Calculated results with some random noise added

Formula & Space group & Case & Method & Remark & Result \\
\hline
monoclinic HfO2 & P21/c & C on O's site next to interstitial Li & approximate HSE06 & - & E$_{bind}$ (neutral defects, positive means attraction) 3.61 eV \\
ordered Hf$_{0.5}$Zr$_{0.5}$O$_2$ & Pc & aluminum replacing zirconium next to silicon replacing hafnium, an ordered alloy & approximate HSE06 & some electrons of Al_Zr–Si_Hf(-2) may be the host's own & E$_{bind}$ (Al$_{Zr}$ (q = -1) + Si$_{Hf}$ (q = -1) → (Al$_{Zr}$-Si$_{Hf}$) (q = -2), positive means attraction) 0.14 eV \\
low quartz (SiO$_2$) & - & carbon replacing oxygen next to gallium replacing silicon & approximate HSE06 & C_O–Ga_Si(+3) can rearrange into a lower defect; C_O–Ga_Si(+3) may not be converged; C_O–Ga_Si(+1) has rearranged away from the named sites; C_O–Ga_Si can rearrange into a lower defect; the host may rearrange around C_O–Ga_Si(+3) & (+3/+1) level relative to the valence band maximum 1.81 eV \\
wurtzite GaN & P63mc & Be on Ga's site next to F on N's site & approximate HSE06 & - & E$_{bind}$ (Be$_{Ga}$ (q = -1) + F$_{N}$ (q = 0) → (Be$_{Ga}$-F$_{N}$) (q = -1), positive means attraction) 1.24 eV \\
4H-SiC & - & interstitial fluorine next to interstitial oxygen & approximate HSE06 & - & (+1/−1) level relative to the valence band maximum 1.41 eV \\
diamond cubic Si & Fd-3m & Ge on Si's site next to interstitial Si & approximate HSE06 & - & E$_{bind}$ (Ge$_{Si}$ (q = 0) + Si$_{i}$ (q = +2) → (Ge$_{Si}$-Si$_{i}$) (q = +2), positive means attraction) -0.25 eV \\